Properties predicted by machine learning for materials that may not exist (not simulated directly)

Formula & Symmetry & Theory & Optical dielectric constant \\
\hline
CuIn$_3$Se$_5$ & P1, No. 1 & ML-hybrid DFT (HSE06) & 7.28 \\